Machine-learning estimates, not calculations

| Compound | Symmetry | System | Method | Remark | (+1/0) level measured from the valence band maximum [eV] |
|---|---|---|---|---|---|
| 4H-SiC | P63mc | B on the Si sublattice in the first coordination shell of Y on the C sublattice | surrogate HSE06 | shallow levels aren't counted | 1.26 |